Estimates, from a fitted model

# ML-estimated band gap [eV]; ML-estimated hardness [gigapascals]; ML-estimated volume per atom [Å³]; ML-estimated electronic permittivity
Mg3Bi1.98Te0.02 (space group #164): 0.17 0.57 28 15.8
Na3GdDy2Cl4O13: 5.51 2.10 14.7 2.69
Cs4Ge2Te5: 1.64 1.04 43 5.1
Ga1.73Sb0.27Te0.3: 0.76 2.27 24 17.3
Sr3SbBr0.0276N0.8924O0.06: 1.16 3.52 28 7.9
Mg0.6Cd0.4B2Se2S2: 2.83 3.71 20 5.4
NaCeTe2: 1.81 1.32 34 5.8
PbTe0.6Se0.35S0.0375O0.0125: 0.30 0.453 31 26.1
rhodium(III) bromide: 1.50 1.71 26 6.1
Ca2HfSe2S2: 1.95 2.53 25 6.0
K3Cr2Sb3S12: 1.38 1.22 25 6.0
Na5Nb3O3F14: 5.15 2.28 14.3 2.20
BaEu2O3: 1.43 4.87 18.2 6.4
Y1.96Pr0.04Na0.3O2.92: 5.97 8.7 14.2 3.72
Sm3WO6Br3: 3.32 4.46 16.5 4.55
ZnTeO4: 3.30 7.4 11.2 3.92
Li2TbP2S7: 2.85 2.27 21 4.98
Mg0.1Pb0.9Se: 0.40 0.58 28 19.8
MgSc2Se3.9S0.1: 2.28 2.79 25 6.1
Cs4GeTe4: 1.90 0.88 46 4.55
SrGaH5 (space group #4): 4.32 2.66 12.3 3.65
LiGa0.2In0.8Te2: 1.78 1.40 31 6.4
Sr4CaSn2Se9: 1.93 2.32 28 5.7
Si3H5CuSeN4: 3.38 4.11 12.3 3.61